# ML estimates for materials that may not exist (not first-principles results)

When Mg$_{2}$W$_{2}$O$_{7}$ in C2/c is calculated with ML-r2SCAN+U, the compression modulus is 132 GPa.